# ML estimates

With an ML model of the study of adsorption in HSE06+D4 (starting from r²SCAN+rVV10's structures), we obtain for PdZrF8(102) surface (P4/mmm) an adsorption energy E_ads of CO calculated using HSE06 with the D4 dispersion correction of -1.00 eV.
With ML-DFT (r2SCAN), we obtain for amorphous Fe39Mo35Hf14Ba12 oxide (remark: a learned potential made the glass) a DC dielectric constant of 13.7.
Calculations on Na2KPaSe4 (P2/m) with ML-r²SCAN+rVV10 yield a hole effective mass of 1.57 m₀.
Calculations on the (131) surface of MgAg2Cd2 (C2/m) with ML-DFT (r2SCAN) yield a work function φ of 4.19 eV.
Calculations on YCu5 on SiGe (110) with ML-r²SCAN with HSE06 band edges (remark: this method failed a lab check) yield a φBn of 0.56 eV.
With ML-DFT (r2SCAN), we obtain for Ba4MnFeWSbO12 (C2/c) an electron effective mass of 4.4 m₀.
With ML-DFT (r2SCAN), we obtain for Co3Ni3C (P-3m1) a plasma frequency of 3.44 eV.
With ML-DFT (r2SCAN), we obtain for Y6Ag4Ru5PtAu4 (I4/mmm) a plasma frequency of 3.32 eV.
With ML-r²SCAN+rVV10, we obtain for YScTe2SeS (P-1) (T/K = 300) an isotopically pure lattice thermal conductivity of 1.44 W m-1 K-1.
With ML-r²SCAN+rVV10 with HSE06 band edges, we obtain for CdS (111)A [F-43m] on a RbCaF3 (100) [Pm-3m] substrate a valence band offset of CdS with respect to RbCaF3 of 3.64 eV.
Calculations on Na2PdTeS (Cm) with ML-DD-r²SCANH with spin-orbit coupling yield a predicted energy gap of 1.47 eV.
With ML-r²SCAN+rVV10, we obtain for glassy Ge55Sb27Se18 (remark: a learned potential made the glass) a density ρ of 5.40 g/cm3.
With ML-r²SCAN+rVV10, we obtain for Ca2Po (Cmce) a predicted energy gap of 0.00 eV.
With ML-DFT (r2SCAN), we obtain for amorphous Ni46Ti43Al11 (remark: a learned potential made the glass) a density ρ of 6.18 g/cm3.
Calculations on CsMn3In5Ga12S29 (Pmn21) (T/K = 300) with ML-DFT (r2SCAN) yield an isotopically pure lattice thermal conductivity of 1.83 W m-1 K-1.
Calculations on substitutional As on the Ge site in ordered Sn0.2Ge0.6Si0.2 (Cm) with ML-r²SCAN with HSE06 band edges (remark: further charges may be stable) yield an E(+/0) - E_VBM of 0.67 eV.
With ML-DFT (r2SCAN), we obtain for V6GaGe4 (P63/mmc) a predicted energy gap of 0.00 eV.
Calculations on amorphous Co15Se85 with ML-DFT (r2SCAN) (remark: a learned potential made the glass) yield a DC dielectric constant of 10.1.
Calculations on amorphous SiO2/HfO2 with an oxide layer of 50% C and 50% Gd with ML-DFT (r2SCAN) (remark: a learned potential made the glass; this method failed a lab check; the HfO2 is largely crystalline) yield a Vt shift of -0.480 V.
With ML-DFT (r2SCAN), we obtain for NbSi3Mo3PS12 (P2) a G of 19.9 GPa.
With ML-r²SCAN and r²SCAN+rVV10, we obtain for Ge3Ir2S3 (R-3) a static k value of 16.5.
With ML-r²SCAN+rVV10, we obtain for FrNbOBr4 (C2) an isotope-pure κph at T = 300 K, averaged over directions (BTE, r2SCAN) of 0.99 W m-1 K-1.
Calculations on Ba3Dy3Ag3Sb4S15 (P3m1) with ML-DFT (r2SCAN) (remark: 4f levels left out) yield a predicted energy gap of 1.27 eV.
Calculations on Pa2SbPS10 (I-4) with ML-hybrid DFT (HSE06) yield an electronic contribution to the dielectric constant of 6.35.